# Neural-network predictions

Sr4ZrAg16Au3 in Fm-3m was studied in ML-DFT-r2SCAN, where its real part ε$_{1}$ of the complex permittivity for 633 nm light equals -11.6.
Within ML-DFT-r2SCAN, Y$_{3}$HfZn$_{8}$ in P3m1, trigonal is found to have a real part ε$_{1}$ of the complex permittivity for 633 nm light of -7.1.
Within ML-r2SCAN+rVV10, Sc$_{3}$Hf$_{2}$Sb$_{3}$ in P6$_{3}$/mcm, hexagonal is found to have a real part ε$_{1}$ of the complex permittivity for 633 nm light of 2.5.
La$_{2}$YMnIn$_{2}$Bi$_{4}$ in Cmcm, orthorhombic was studied in ML-r2SCAN+rVV10, where its real part ε$_{1}$ of the complex permittivity for 633 nm light equals 3.9.
La$_{9}$Zn$_{4}$Cu$_{8}$B$_{6}$ in I4/mmm, tetragonal was studied in ML-DFT-r2SCAN, where its real part ε$_{1}$ of the complex permittivity for 633 nm light equals -5.0.
Sr$_{4}$AgIn in Cmm2, orthorhombic was studied in ML-DFT-r2SCAN, where its real part ε$_{1}$ of the complex permittivity for 633 nm light equals -7.7.
Cu$_{3}$Ni$_{3}$Ir$_{2}$Pt$_{4}$ in R3, rhombohedral was studied in ML-DFT-r2SCAN, where its real part ε$_{1}$ of the complex permittivity for 633 nm light equals -17.5.
CuAuGa$_{2}$Se$_{4}$ in I-42m, tetragonal was studied in ML-DFT-r2SCAN, where its real part ε$_{1}$ of the complex permittivity for 633 nm light equals 8.2.
ScHf3C4 in Pm-3m was studied in ML-DFT-r2SCAN, where its real part ε$_{1}$ of the complex permittivity for 633 nm light equals -0.6.
Within ML-DFT-r2SCAN, La$_{8}$Mg$_{15}$In$_{3}$Ag$_{2}$Au in Pmmm, orthorhombic is found to have a real part ε$_{1}$ of the complex permittivity for 633 nm light of -10.2.
Within ML-DFT-r2SCAN, Mg2ZnPt in P4/mmm is found to have a real part ε$_{1}$ of the complex permittivity for 633 nm light of -22.4.
Ba$_{3}$Li$_{6}$Zn$_{3}$Rh$_{2}$Au$_{3}$ in P-1, triclinic was studied in ML-DFT-r2SCAN, where its real part ε$_{1}$ of the complex permittivity for 633 nm light equals -4.7.
Zr$_{3}$Mn$_{2}$IrTh$_{3}$ in P-62m, hexagonal was studied in ML-DFT-r2SCAN, where its real part ε$_{1}$ of the complex permittivity for 633 nm light equals -6.3.
Ta4P3 in R-3m was studied in ML-DFT-r2SCAN, where its real part ε$_{1}$ of the complex permittivity for 633 nm light equals 0.8.
Sm2Ni2Sn5Pd in P-6m2 was studied in ML-DFT-r2SCAN, where its real part ε$_{1}$ of the complex permittivity for 633 nm light equals -1.1.
Within ML-DFT-r2SCAN, Ba$_{2}$Mn$_{4}$Pd$_{3}$ in Cmce, orthorhombic is found to have a real part ε$_{1}$ of the complex permittivity for 633 nm light of 0.0.
Within ML-DFT-r2SCAN, Pd$_{9}$Ir$_{7}$ in Pm-3m, cubic is found to have a real part ε$_{1}$ of the complex permittivity for 633 nm light of -28.2.
Fe$_{3}$CoB$_{2}$ in Pmc2$_{1}$, orthorhombic was studied in ML-DFT-r2SCAN, where its real part ε$_{1}$ of the complex permittivity for 633 nm light equals -1.4.
Within ML-DFT-r2SCAN, Pt2HfSn in Cmcm is found to have a real part ε$_{1}$ of the complex permittivity for 633 nm light of 4.3.
TaNiIr$_{2}$ in P6$_{3}$22, hexagonal was studied in ML-DFT-r2SCAN, where its real part ε$_{1}$ of the complex permittivity for 633 nm light equals 16.7.
Within ML-DFT-r2SCAN, Sn$_{2}$Co$_{3}$ in I4/mmm, tetragonal is found to have a real part ε$_{1}$ of the complex permittivity for 633 nm light of -0.1.
Within ML-r2SCAN+rVV10, La4In7Hg14C2Br12 in Cmcm is found to have a real part ε$_{1}$ of the complex permittivity for 633 nm light of 7.0.
Ba$_{24}$Ag$_{8}$Pd$_{3}$W$_{6}$Au$_{6}$ in I4/mmm, tetragonal was studied in ML-DFT-r2SCAN, where its real part ε$_{1}$ of the complex permittivity for 633 nm light equals -1.5.
Within ML-DFT-r2SCAN, germanium monoselenide (GeSe) in Fm-3m, cubic is found to have a real part ε$_{1}$ of the complex permittivity for 633 nm light of 2.1.